Learned estimates of DFT results for possibly hypothetical materials (not simulated directly):

Calculations on Sr<sub>2</sub>ZnSb<sub>2</sub> (space group Cmc2<sub>1</sub>) with ML-r2SCAN meta-GGA yield a refractive index of 3.22.
Calculations on RbAlP<sub>2</sub>O<sub>7</sub> (space group P-1) with ML-r2SCAN meta-GGA yield a hole polaron binding of 458 meV.
Calculations on CsIr<sub>3</sub> (space group R-3m) with ML-r2SCAN meta-GGA yield a lead of parallel spins over the best other order of 0 meV per magnetic atom.
With ML-r2SCAN, against HSE06's band edges, we obtain for K<sub>Ba</sub> in Ba<sub>2</sub>MgH<sub>2</sub>S<sub>2</sub> (space group I4/mmm) a defect's deepest level, from the nearer band edge of 1.25 eV.
Calculations on Mg3MoO6 (space group R3) with ML-r2SCAN meta-GGA yield a r2SCAN gap without the coupling of 2.92 eV.
Calculations on AuSc5Te8 (space group P-42m) with ML-r2SCAN+rVV10 yield a distance to the next valence band of 0.002 eV.
Calculations on Ca2Ir3Ni9 (space group Cmcm) with ML-r2SCAN meta-GGA yield an interband ε2 (1 eV) of 49.8.
Calculations on Bi<sub>2</sub>Sn<sub>3</sub>Se<sub>6</sub> (space group R-3m) with ML-r2SCAN+rVV10 and r2SCAN yield a hole polaron binding of 9.9 meV.
Calculations on Pd<sub>2</sub>PIr<sub>4</sub> (space group Pnma) with ML-r2SCAN meta-GGA yield a resistivity times mean free path along best axis of 10.4 ×10⁻¹⁶ Ω m².
Calculations on ScCuIn2 (space group Cmcm) with ML-r2SCAN+rVV10 yield a volume of 19.5 Å³/atom.
With ML-r2SCAN meta-GGA, we obtain for LaPt<sub>2</sub>NbHf (space group I-4m2) an interband ε2 (5 eV) of 11.1.
Calculations on Mg3TePdSe3S16 (space group P-1) with ML-r2SCAN+U yield an estimated band gap with spin-orbit coupling of 1.07 eV.
Calculations on Fm-3m MgO(100) on I-4 ZnGa2Se4(100) with ML-r2SCAN+rVV10 yield a shortest distance across of 3.09 Å.
Calculations on Ba<sub>3</sub>MnRhO<sub>6</sub> (space group R-3c) with ML-r2SCAN meta-GGA yield a hole mass (along c) of 2.27 m_e.
Calculations on Cu2MnSnSe4 (space group I-42m) with ML-r2SCAN meta-GGA yield an elastic constant (C13) of 52 GPa.
Calculations on Tb<sub>3</sub>CoGaS<sub>7</sub> (space group P6<sub>3</sub>) with ML-r2SCAN meta-GGA yield a Young's modulus of 92 GPa.
Calculations on a film of CoAl(110) on TiO2-terminated SrTiO<sub>3</sub>(001) with ML-r2SCAN+rVV10 (remark: this method failed a lab check) yield a work of adhesion (at most twice the metal's surface energy) of 1.45 J/m².
With ML-r2SCAN meta-GGA, we obtain for Sr<sub>2</sub>EuK<sub>3</sub>O<sub>7</sub> (space group Pmmm) a Debye temperature of 371 K.
Calculations on CaY3ScAl4Sn2Pd (space group P-62m) with ML-r2SCAN meta-GGA yield an elastic constant (C12) of 45 GPa.
With ML-r2SCAN meta-GGA, we obtain for LuDyO<sub>3</sub> (space group P6<sub>3</sub>cm) (remark: 4f levels left out) a gap slope with pressure of 5 meV/GPa.
Calculations on MgZrO<sub>3</sub> (space group I4/mcm) with ML-r2SCAN+SOC yield a conduction spin splitting of 0.0 meV.
With ML-r2SCAN meta-GGA, we obtain for UTi4S8 (space group C2/m) a lead of parallel spins over the best other order of -2 meV per magnetic atom.
With ML-r2SCAN meta-GGA, we obtain for Hf28Mg7IrPt22 (space group P1) a cohesive energy with spin-orbit coupling of 6.12 eV/atom.
With ML-r2SCAN meta-GGA, we obtain for Ca2AsN3 (space group Cmc21) a largest longitudinal g of 133 mV m/N.